ML-r2SCAN+rVV10 predicts that trigonal Cs2KI3 in No. 164 has an E_form of -1.74 eV/atom.

ML-DFT-r2SCAN predicts that orthorhombic Co3VSe2Te2 in No. 35 has an E_form of -0.32 eV/atom.

ML-DFT-r2SCAN gives orthorhombic Sc4AuCSb in No. 63 an E_form of -0.85 eV/atom.

ML-HSE06+D3 predicts that orthorhombic (NO2)8(PClF5)(PF6)7 in No. 38 has an E_form of -1.84 eV/atom.

ML-DFT-r2SCAN gives tetragonal Sc3GeS2 in No. 139 an E_form of -1.75 eV/atom.

ML-DFT-r2SCAN gives Ga8TaNb7O32 in Cm an E_form of -2.54 eV/atom.

ML-DFT-r2SCAN gives Ir2MnAl in P4/mmm an E_form of -0.74 eV/atom.

ML-DFT-r2SCAN gives tetragonal Zr3Sc14PdRh9 in No. 123 an E_form of -0.78 eV/atom.